Calculated results with some random noise added

According to approximate HSE06, a complex of a Zr atom occupying a Si lattice site and an Al atom occupying a Si lattice site in alpha-quartz SiO2 (space group #154) (remark: the host may rearrange around Al_Si–Zr_Si(+1)) has a (+/0) charge transition level above the VBM of 0.35 eV. According to approximate HSE06, interstitial Sn diffusion in zinc-blende ZnTe (space group #216) (net charge 0) has a migration barrier for 3D percolation of 0.23 eV.